Estimates, from a fitted model

Columns: ML-estimated ε_0; ML-estimated shear modulus [GPa]; ML-estimated heat of formation [eV per atom]
Se5O4F22 3.9 5.7 -1.49
GdTiNbO6 31 67 -3.34
Ce3Pr2Li3O9 25 60 -3.34
YbInO3 14 66 -2.86
H2VPS6 7.6 9 -0.46
GdCu4B3O10 9 45 -2.04
tetragonal CuDy2O4 [I4/mmm, #139] 17 69 -3.03
WMnCs3O8 11 13 -1.98
Gd2PbO4 24 43 -2.97
KNaCrO4 6.8 16 -2.03
cubic Cd0.1Mg0.9O [Fm-3m, #225] 11 110 -2.91
CaCo0.92Y0.12Al0.04Si1.92O6 9 65 -2.96
Li4O10Se2Sn 9 33 -1.66
Sr6Zn3Co4Ge8O29 10 35 -2.23
Tl3PS3 [R3m] 24 6.2 -0.39
monoclinic Zr0.999Fe0.001O2 [P21/c, #14] 19 100 -3.82